Rough figures, taken from calculations and perturbed at random.

According to approximate r2SCAN (VASP, relaxed, k points: 3), the electron barrier height shift for S for Ge in the film (site 8, with 4 Ti and 2 Ge as neighbours) at a contact of amorphous Ti0.50(Si,Ge)0.50 on Si0.5Ge0.5, wide sample 3 equals 0.00 eV.
The approximate HSE06 with spin–orbit coupling electron barrier height shift for Sn for Si in plane 5 (site 3, with 4 Si as neighbours) at a contact of amorphous Ni0.50Si0.50 on Si, sample 4 is about 0.11 eV.
With approximate HSE06 with spin–orbit coupling, the electron barrier height shift for P substituting for Ge in an amorphous Ti0.62(Si,Ge)0.38 contact film on Si0.5Ge0.5 (sample 4, site 6, 7 Ti and 2 Si neighbors) is -0.13 eV.
As for the Si0.5Ge0.5/amorphous Ti0.50(Si,Ge)0.50 interface (sample 14) with Ga in place of Si at site 1 of layer 4 (neighboring atoms: 2 Ge and 2 Si), the electron barrier height shift with approximate r2SCAN (VASP, unrelaxed) comes out at about 0.6 eV.
If approximate r2SCAN (VASP, relaxed) is used for C in a void of the film (site 1, with no as neighbours) at a contact of amorphous Ti0.33Si0.67 on Si, sample 2, the resulting electron barrier height shift is -0.1 eV.
The table lists the approximate r2SCAN (Ansatz, unrelaxed) electron barrier height shift for As substituting for Ge in an amorphous Ti0.50(Si,Ge)0.50 contact film on Si0.5Ge0.5 (sample 7, site 3, 1 Ti and 3 Si neighbors) as about 0.1 eV.
Approximate r2SCAN (VASP, relaxed, force limit: 0.01, spin orbit: False) | Sn for Si in the film (site 8, with 8 Ti and 1 Si as neighbours) at a contact of amorphous Ti0.62Si0.38 on Si, sample 2 | electron barrier height shift | -0.04 eV
In the approximate r2SCAN (VASP, relaxed, k points: 4) description of silicon contacted by amorphous Ti0.33Si0.67 (sample 1) with Ga in place of Si at site 4 of plane 4 (4 neighboring Si atoms), the electron barrier height shift is 0.5 eV.
For C at void site 1 (no neighbors) in the film of an a-Ti0.33Si0.67/Si contact (sample 4), approximate r2SCAN (VASP, relaxed) gives the electron barrier height shift as 0.0 eV.
The approximate HSE06 with spin–orbit coupling number for the electron barrier height shift of silicon contacted by amorphous Ti0.50Si0.50 (sample 11) with In in place of Si at site 1 of plane 3 (4 neighboring Si atoms) is about 0.14 eV.
According to approximate r2SCAN (VASP, unrelaxed, cutoff ev: 450, datasets: semicore, spin orbit: False), the electron barrier height shift for the a-Ti0.33(Si,Ge)0.67/Si0.5Ge0.5 interface with Sb replacing Ge at site 1 of the amorphous film (1 Ti and 4 Ge neighbours, sample 2) equals about -0.21 eV.
For the electron barrier height shift of Sb for Si in plane 1 (site 3, with 4 Co and 2 Si as neighbours) at a contact of amorphous Co0.50Si0.50 on Si, sample 2, approximate r2SCAN (VASP, relaxed) yields about -0.21 eV.
The table lists the approximate r2SCAN (VASP, unrelaxed, k points: 4) electron barrier height shift for P in a void of the film (site 3, with 1 Ti and 4 Si as neighbours) at a contact of amorphous Ti0.50Si0.50 on Si, sample 6 as 0.0 eV.
Based on approximate HSE06 with spin–orbit coupling, the electron barrier height shift for Se substituting for Ge in the amorphous layer at the Ti0.50(Si,Ge)0.50/Si0.5Ge0.5 interface (site 1, coordinated by 4 Ti, 2 Ge and 1 Si, sample 22) is estimated at about 0.15 eV.
Approximate r2SCAN (VASP, relaxed) | the Si/amorphous Ti0.50Si0.50 interface (sample 4) with In in place of Si at site 4 of layer 2 (neighboring atoms: 1 Ti and 4 Si) | electron barrier height shift | about 0.18 eV
If you need the electron barrier height shift for wide sample 5 of the Si/amorphous Ti0.50Si0.50 junction with Si replaced by As at site 11 of the film (coordination shell of 4 Ti and 3 Si), approximate r2SCAN (VASP, relaxed) gives 0.0 eV.
